{"compound": "YTa3O9 (110)", "space_group": "P21/m", "system": "from the bulk band edges", "method": "ML-hybrid DFT (HSE06)", "E_vac − E_CBM [eV]": 2.54}
{"compound": "Cs2LiCuTe2 (011)", "space_group": "Ibam", "system": "from the bulk band edges", "method": "ML-hybrid DFT (HSE06)", "E_vac − E_CBM [eV]": 1.25}
{"compound": "SrHfGe3O9", "space_group": "P-6c2", "system": "(0001) surface, from the bulk band edges", "method": "ML-DFT (r2SCAN)", "E_vac − E_CBM [eV]": 0.43}
{"compound": "Cu2MnGeSe4", "space_group": "I-42m", "system": "(001) surface, from the bulk band edges", "method": "ML-DFT (r2SCAN)", "E_vac − E_CBM [eV]": 4.47}
{"compound": "BaCdV2S7 (001)", "space_group": "P-1", "system": "from the bulk band edges", "method": "ML-DFT (r2SCAN)", "E_vac − E_CBM [eV]": 4.62}
{"compound": "InAlSb2 (11-20)", "space_group": "R3m", "system": "from the bulk band edges", "method": "ML-hybrid DFT (HSE06)", "E_vac − E_CBM [eV]": 3.75}
{"compound": "BaAl2Se4 (010)", "space_group": "Cccm", "system": "from the bulk band edges", "method": "ML-r²SCAN+rVV10", "E_vac − E_CBM [eV]": 0.91}
{"compound": "barium phosphide (Ba3P2)", "space_group": "I-42d", "system": "(110) surface, from the bulk band edges", "method": "ML-r²SCAN+rVV10", "E_vac − E_CBM [eV]": 2.02}
{"compound": "Be4Tl4Cu7O10 (11-20)", "space_group": "P-6m2", "system": "from the bulk band edges", "method": "ML-DFT (r2SCAN)", "E_vac − E_CBM [eV]": 3.66}
{"compound": "C18H16O6 (11-1)", "space_group": "P2", "system": "from the bulk band edges", "method": "ML-DFT (r2SCAN)", "E_vac − E_CBM [eV]": 2.99}
{"compound": "Ba2CaO3", "space_group": "P-3m1", "system": "(0001) surface, from the bulk band edges", "method": "ML-hybrid DFT (HSE06)", "E_vac − E_CBM [eV]": -0.08}
{"compound": "Hg2As2Se6 (10-11)", "space_group": "R-3", "system": "from the bulk band edges", "method": "ML-hybrid DFT (HSE06)", "E_vac − E_CBM [eV]": 4.78}